{"compound": "a-Ta0.63La0.25Si0.12O1.57N0.42", "method": "an ML model of a learned potential", "specific mass [g/cm3]": 6.09}
{"compound": "amorphous Ca59Nb35Ti6 oxide", "method": "ML-r²SCAN+rVV10", "remark": "a learned potential made the glass", "energy of formation [eV atom⁻¹]": -3.18}
{"compound": "Sr2Be2SiGeO8", "space_group": "I-4, no. 82", "method": "ML-DFT-r2SCAN", "effective hole mass [m_e]": 5.4}
{"compound": "GdTaTe4", "space_group": "I41/a", "method": "ML-HSE06, on the structure from r²SCAN", "clamped-ion dielectric permittivity ε(∞)": 12.1}
{"compound": "Mg6NiCu5", "space_group": "Immm, no. 71", "method": "ML-DFT-r2SCAN", "predicted energy band gap [eV]": 0.00}
{"compound": "a-Si9Sb23Te60Se8 (at.%)", "method": "ML-r²SCAN+D3", "remark": "a learned potential made the glass", "ΔEf [eV atom⁻¹]": -0.01}
{"compound": "CuPd(110) on AlN(11−20) (wurtzite structure)", "method": "ML-r²SCAN+rVV10", "remark": "this method failed a lab check", "work of separation W_sep [J/m²]": 2.12}
{"compound": "AgMg2InTe4", "space_group": "I-42m, no. 121", "system": "In-site vacancy", "method": "ML-r²SCAN+rVV10 with HSE06 band edges", "remark": "further charges may be stable", "(0/−) defect level above the top of the valence band [eV]": 0.86}
{"compound": "Pm-3m SrTiO3(100) on Fd-3m Ge(110)", "method": "ML-r²SCAN+rVV10 with HSE06 band edges", "VBO (SrTiO3 relative to Ge) [eV]": -2.94}
{"compound": "P in Rh at 650 K", "method": "ML-DFT-r2SCAN", "GB segregation free energy [eV]": -1.47}
{"compound": "a-SiO2/(Ac,Ag)Ox/a-HfO2 (Ac:Ag = 75:25 in the interlayer)", "method": "ML-DFT-r2SCAN", "remark": "a learned potential made the glass; this method failed a lab check; the HfO2 is largely crystalline", "threshold voltage shift [V]": -0.802}
{"compound": "Mg2O(OH)2", "space_group": "P-3m1, no. 164", "method": "ML-r²SCAN+rVV10", "predicted energy band gap [eV]": 4.78}